These calculated values have been blurred a little, so none is exact

Task: estimate the approximate hybrid DFT (HSE06) result for the P(Ge)–V(Si) pair in zinc blende SiGe (compositionally ordered alloy).
Answer: binding energy (positive if they attract) (P_Ge(+1) + v_Si(-3) → P_Ge–v_Si(-2)) 1.78 eV

Q: What does approximate hybrid DFT (HSE06) give for the S(N)–N(i) pair in wurtzite AlN (space group P63mc, #186) (remark: the host may rearrange around S_N–N_i(+2))?
A: The binding energy (positive if they attract) (S_N(+1) + N_i(+1) → S_N–N_i(+2)) is -1.4 eV.

Q: What does approximate hybrid DFT (HSE06) give for the Bi(Si)–C(Si) pair in c-Si?
A: The binding energy (positive if they attract) (Fermi level at the conduction band's bottom) is 0.59 eV.

Task: estimate the approximate hybrid DFT (HSE06) result for the B(Si)–Ga(Si) pair in α-quartz SiO2 (space group P3221, #154) (remark: the host may rearrange around B_Si–Ga_Si(0)).
Answer: binding energy (positive if they attract) (between neutral defects) 0.99 eV